Estimated by a model fitted to DFT

Calculations on P4/mmm FePt(001) on Pmc21 ScAlN2(110) [wurtzite (10-10)] with ML-predicted r2SCAN+rVV10 (remark: this method failed a lab check: work of separation) yield a work of separation per unit area of 2.5 J/m2. With ML-predicted r2SCAN+rVV10, we obtain for Cmc21 WP2(021) on Im-3m K(110) a work of separation per unit area of 1.51 J/m2. Calculations on Fm3̄m NbN(100)/Pm3̄m LaPd₃(100) with ML-predicted r2SCAN+rVV10 yield a work of separation per unit area of 2.28 J/m2. Calculations on Fm3̄m ScS(100)/Pnma YScO₃(100) with ML-predicted r2SCAN+rVV10 (remark: this method failed a lab check: work of separation) yield a work of separation per unit area of 1.05 J/m2. Calculations on P4/mmm CoPt(001)/P3̄m1 BaMg₂As₂(0001) with ML-predicted r2SCAN+rVV10 (remark: this method failed a lab check: work of separation) yield a work of separation per unit area of 2.27 J/m2. Calculations on I-42m Cu2HgSiTe4(001) on P63/mmc MoTe2(0001) with ML-predicted r2SCAN+rVV10 yield a work of separation per unit area of 0.33 J/m2. With ML-predicted r2SCAN+rVV10, we obtain for P6₃/mmc MoTe₂(0001)/P6₃mc AlN(0001)B a work of separation per unit area of 0.54 J/m2. Calculations on I-42m Cu2CdSiTe4(001) on Fm-3m CaSe(100) with ML-predicted r2SCAN+rVV10 yield a work of separation per unit area of 0.61 J/m2. With ML-predicted r2SCAN+rVV10, we obtain for I4/mcm CoSn₂(100)/Pm3̄m PrHg(111) a work of separation per unit area of 2.25 J/m2. Calculations on Pb(001) on Si-ended Ti3SiC2(0001) (312 MAX structure) with ML-predicted r2SCAN+rVV10 (remark: this method has passed no lab check, and failed one on pairs that react) yield an interface separation energy of 1.1 J/m2. Calculations on Pm3̄m CsCl(100)/P4mm PbTiO₃(100) with ML-predicted r2SCAN+rVV10 yield a work of separation per unit area of 0.57 J/m2. With ML-predicted r2SCAN+rVV10, we obtain for P-3m1 ZrTe2(0001) on C2/c CaAl4O7(100) (remark: this method failed a lab check: work of separation) a work of separation per unit area of 0.31 J/m2. Calculations on P6₃/mmc PdTe(0001)/R3̄m Sr₃V₂O₈(011̄2) with ML-predicted r2SCAN+rVV10 (remark: this method failed a lab check: work of separation) yield a work of separation per unit area of 0.58 J/m2. With ML-predicted r2SCAN+rVV10, we obtain for P6/mmm SrAg5(11-21) on P-421c Pd4S(100) a work of separation per unit area of 2.81 J/m2. Calculations on R-3 CaPtF6(01-12) on Pnma LaRhO3(110) with ML-predicted r2SCAN+rVV10 yield a work of separation per unit area of 1.17 J/m2. With ML-predicted r2SCAN+rVV10, we obtain for Fd-3m Bi2Ru2O7(100) on Fm-3m TaN(100) a work of separation per unit area of 2.67 J/m2.